## ZrNbTe4 (P2/m, #10)
ML-r2SCAN+rVV10 results
imaginary part of the interband dielectric function at 0.75 eV: 18.4